Machine-learning estimates, not calculations

Within surrogate r2SCAN+rVV10, the InSb(110)/CoSb$_3$(110) interface is found to have a work of separation of 1.2 J m-2.

Within surrogate r2SCAN+rVV10, F-43m CdSe(110) on Cc Cu2GeS3(010) is found to have a work of separation of 0.4 J m-2.

Sn(100)/orthorhombic perovskite-structured LaGaO$_3$(100) was studied in surrogate r2SCAN+rVV10 (remark: this method failed a lab check: a work of adhesion's change between two substrates), where its work of separation equals 0.8 J m-2.

the Al(111)/HfC(100) interface was studied in surrogate r2SCAN+rVV10, where its work of separation equals 2.3 J m-2.

TiN(001)/B-terminated aluminium diboride-structured VB$_2$(0001) was studied in surrogate r2SCAN+rVV10 (remark: this method has passed no lab check, and failed one on pairs that react), where its work of separation equals 2.6 J m-2.

Within surrogate r2SCAN+rVV10, the cubic TaN(100)/Rb$_2$Se$_3$(010) interface (remark: this method failed a lab check: work of separation) is found to have a work of separation of 0.8 J m-2.

the Nb$_3$B$_2$(100)/ZrPtGe(001) interface was studied in surrogate r2SCAN+rVV10, where its work of separation equals 3.9 J m-2.

the trigonal GeO$_2$(10$\bar{1}$1)/GaSb(110) interface was studied in surrogate r2SCAN+rVV10, where its work of separation equals 0.9 J m-2.